Estimated by a model fitted to DFT

monoclinic hafnium dioxide, Be_Hf-Li_Hf; ML-estimated HSE06 (remark: shallow levels aren't counted); E(3−/2−) - E_VBM 1.88 eV